formula & symmetry & method & reflectivity at 633 nm [%] \\
\hline
ordered Sr$_{3}$Mg$_{0.5}$Zn$_{0.5}$ & P$\bar{4}$m2 & ML-r²SCAN & 70.9 \\
CaAg12B6 & R-3m & ML-r²SCAN & 66.3 \\
Ba$_{3}$Nb$_{5}$InGa$_{2}$Ru$_{6}$ & P$\bar{3}$m1 & ML-r²SCAN & 50.6 \\
Sc$_{6}$IrAg$_{5}$ & Pmmm & ML-r²SCAN & 47.2 \\
MnAgAuAl & F$\bar{4}$3m & ML-r²SCAN & 63.1 \\
Ag2BiZn & P4/mmm & ML-r²SCAN & 71.8 \\
RhSc$_{2}$Au$_{4}$In & R$\bar{3}$m & ML-r²SCAN & 55.5 \\
CaZn$_{6}$Pt$_{6}$Au$_{7}$ & C2/m & ML-r²SCAN & 62.6 \\
NiCaPtSb & F-43m & ML-r²SCAN & 51.6 \\
Ti$_{2}$NiPtMg$_{2}$Al$_{2}$ & P$\bar{4}$m2 & ML-r²SCAN & 49.9 \\
La$_{2}$AgMg$_{10}$ & I4/mmm & ML-r²SCAN & 69.5 \\
Zr$_{2}$VMoSe$_{10}$ & P4$_{2}$/m & ML-r²SCAN+rVV10 & 38.1 \\
La$_{4}$Ti$_{6}$Al$_{2}$Ag$_{3}$ & R$\bar{3}$m & ML-r²SCAN & 60.9 \\
Mo$_{5}$GeB & P4/mmm & ML-r²SCAN & 59.5 \\
Ti$_{3}$Zn$_{3}$Ga$_{7}$GeC$_{2}$ & P1 & ML-r²SCAN & 58.6 \\
La$_{7}$Pt & Fm$\bar{3}$m & ML-r²SCAN & 72.0 \\
La$_{2}$CoNi$_{2}$Sn$_{4}$Pd & P4/mmm & ML-r²SCAN & 49.6 \\
Mn2PbAs2 & I4/mmm & ML-r²SCAN & 51.3 \\
MgAg$_{2}$Pt$_{8}$ & C2/m & ML-r²SCAN & 70.6 \\
Li2Ca2YPdAu8 & Pm & ML-r²SCAN & 61.3 \\
Ca$_{3}$Mg$_{4}$In$_{7}$ & C2/m & ML-r²SCAN & 68.0 \\
Li$_{3}$Zn$_{5}$Pd$_{2}$Rh$_{3}$ & Pmc2$_{1}$ & ML-r²SCAN & 58.2 \\
La$_{4}$In$_{3}$S$_{8}$ & C2/m & ML-r²SCAN+rVV10 & 20.8 \\
BaCaCuGe$_{3}$ & Fmmm & ML-r²SCAN & 43.5 \\